# Learned estimates of DFT results for real and hypothetical materials

Compound; Space group; Functional; Remark; Result
amorphous Si18As7Te60Se15; -; ML-HSE06; a learned potential made the glass; estimated band gap excluding tail states 1.62 eV
monoclinic Y4AsN3; No. 8; ML-r²SCAN; -; κ_L (avg., isotopically pure, 300 K, r2SCAN-BTE) 8.0 W/(m·K)